Surrogate-model predictions

Calculations on a nearest-neighbor W_Hf–Be_Hf pair in monoclinic hafnia in P21/c with ML-HSE06 (remark: shallow levels aren't counted) yield a (-2/-1) charge transition level below the CBM of 1.61 eV.
With ML-estimated HSE06, we obtain for a nearest-neighbor Te_Ge–Bi_Ge pair in germanium-I (remark: shallow levels aren't counted) a (+1/+3) charge transition level below the CBM of 0.51 eV.
Calculations on a nearest-neighbor Nb_Al–In_Al pair in theta-aluminum oxide in C2/m with surrogate HSE06 (remark: shallow levels aren't counted) yield a (0/+1) charge transition level below the CBM of 2.3 eV.
Calculations on a nearest-neighbor W_Hf–B_Hf pair in monoclinic ordered Hf0.5Zr0.5O2 in Pc (alloy in an ordered configuration) with ML-predicted HSE06 (remark: shallow levels aren't counted) yield a (+3/+4) charge transition level below the CBM of 5.36 eV.
With ML-predicted HSE06, we obtain for a nearest-neighbor v_Al–v_Al pair in wurtzite aluminum nitride in P63mc (remark: shallow levels aren't counted) a (+1/+2) charge transition level below the CBM of 4.89 eV.
With surrogate HSE06, we obtain for a nearest-neighbor Sn_Ge–P_O pair in tetragonal germania (remark: shallow levels aren't counted) a (0/+1) charge transition level below the CBM of 2.23 eV.
With ML-predicted HSE06, we obtain for a nearest-neighbor F_i–As_Zr pair in m-zirconium dioxide (remark: shallow levels aren't counted) a (-4/-2) charge transition level below the CBM of 0.44 eV.